The numbers that follow are not calculations or measurements: all are machine-learned estimates of what the specified method would give. Some random noise has been added.

Surrogate r2SCAN | a single Be atom replacing Si at the interface between PdSi (MnP type) and Si(110) (remark: an idealized interface) | dopant segregation energy (positive if the dopant prefers the semiconductor interior to every interface site) | -1.2 eV
This section concerns one Cu atom in an interstitial position at the buried interface of Ba-covered Si(001) (remark: an idealized interface), whose interfacial segregation energy in surrogate r2SCAN is -1.2 eV.
What does surrogate HSE06 give for the pair dissociation energy (energy needed to split the neutral pair into isolated neutral defects) of La at a site normally held by Si and a single Li atom replacing Si in adjacent positions in the SiGe, ordered as zinc blende (the real alloy is random) lattice? about 2.08 eV.
For an extra Ti atom between lattice sites in the interfacial region of RhSn/Si(111) (remark: an idealized interface), the segregation energy (negative when the best interface site is more stable than a site inside the semiconductor) expected from surrogate r2SCAN is about -1.7 eV.
With exchange and correlation described by surrogate r2SCAN+rVV10, the relaxed work of separation (cost per unit area of detaching the film, with the impurity on the more favourable face) for Li(110) in contact with B-ended TiB2(0001) (aluminium diboride structure) across an interface containing S impurities at 2.5e14 cm⁻² (remark: this method has passed no lab check, and failed one on pairs that react) is 4.4 J/m2.
Q: What is the surrogate r2SCAN segregation energy per atom (most stable interface position minus a position inside the semiconductor) for the W interstitial at the WSi2/Si(001) interface (remark: an idealized interface)? A: -2.92 eV.
With exchange and correlation described by surrogate HSE06, the binding energy (cost of moving the two defects far apart, all species neutral) for Mn at an interstitial site with Se substituting for Ge as its nearest neighbour in SiGe is about 0.9 eV.
For fluorite CaF2 with a single Br atom replacing F sitting right next to one Ba atom in place of a host Ca atom (remark: all defects neutral), the surrogate HSE06 pairwise binding energy is about 1.1 eV.
The surrogate HSE06 value of the neutral-pair binding energy for one Au atom in an interstitial position and the Au_i defect side by side in SiGe, ordered as zinc blende (the real alloy is random) is about 1.49 eV.
Next is one Cu atom in an interstitial position at the junction of Hf5Ge3 and Si(001) (remark: an idealized interface), where surrogate r2SCAN puts the segregation energy at -2.1 eV.
